formula	symmetry	method	result
CrCl2·2H2O	C2/m	ML-r²SCAN+U+rVV10	effective mass of holes 6.7 m_e
CsKPuSc2S6	P2_12_12_1	ML-r²SCAN+rVV10	effective mass of holes 2.44 m_e
P2O5	C2	ML-r2SCAN	effective mass of holes 4.7 m_e
ZnSi3B2MoO13	C2/c	ML-r²SCAN+U	effective mass of holes 7.7 m_e
InClBr	Cccm	ML-r²SCAN+rVV10	effective mass of holes 1.54 m_e
Nb9WO25	C2	ML-HSE06	effective mass of holes 10.7 m_e
Mg3HgO4	Cmmm	ML-r2SCAN	effective mass of holes 1.07 m_e
BaSrAsF	R3m	ML-r²SCAN+rVV10	effective mass of holes 2.72 m_e
Sr2SbF	Cmce	ML-r2SCAN	effective mass of holes 0.47 m_e
Rb14BaTl7Te4As9	P2_1/c	ML-r²SCAN+rVV10	effective mass of holes 2.45 m_e
Zn3In3Ga9MoO24	Cm	ML-r2SCAN	effective mass of holes 5.7 m_e
HfInPO6	P3m1	ML-r²SCAN+U	effective mass of holes 3.4 m_e
Ra6Mg6O16F	Cm	ML-r²SCAN+U	effective mass of holes 6.3 m_e
ZnAlAsS	Pmm2	ML-r²SCAN+rVV10	effective mass of holes 0.38 m_e
SrCo2F6	P-31m	ML-r²SCAN+U	effective mass of holes 23.2 m_e
Co2Ta2O7	C2/m	ML-r²SCAN+U	effective mass of holes 7.8 m_e
Rb2Pb(OH)6	R-3	ML-r2SCAN	effective mass of holes 7.1 m_e
YAs2O6	C2/m	ML-r2SCAN	effective mass of holes 2.50 m_e
SrSbF5	Pbcm	ML-r²SCAN+rVV10	effective mass of holes 4.2 m_e
SrAg2F8	C2	ML-r²SCAN+U	effective mass of holes 8.2 m_e
K2MnSi3O8	P1	ML-r²SCAN+U+rVV10	effective mass of holes 20.8 m_e
ScInCr2O6	R3	ML-r²SCAN+U	effective mass of holes 5.7 m_e
RbTl2NbO4	C2	ML-r²SCAN+rVV10	effective mass of holes 1.46 m_e
Na2CdPbO4	Pmn2_1	an ML model of a calculation of effective masses (r²SCAN on HSE06's structure, without spin-orbit coupling)	mean hole effective mass m_h* 4.2 m_e
C13H10BrCl5O8	P1	ML-r²SCAN+rVV10	effective mass of holes 11.6 m_e
Sr9Co2PtN6O3	P4/mmm	ML-r2SCAN	effective mass of holes 3.6 m_e
Ca3Mn2Cr4Ge6O24	Pc	ML-r²SCAN+U	effective mass of holes 13.9 m_e
NiGaBO4	Amm2	ML-r²SCAN+U	effective mass of holes 3.5 m_e
Ga3CrO6	Amm2	ML-r²SCAN+U	effective mass of holes 6.4 m_e
KNpVCl6	C2/c	ML-r²SCAN+U+rVV10	effective mass of holes 29.9 m_e
Rb2NaCoF6	Immm	ML-r²SCAN+U	effective mass of holes 19.8 m_e
GaSb3AsBrO7	P-1	ML-r²SCAN+rVV10	effective mass of holes 3.3 m_e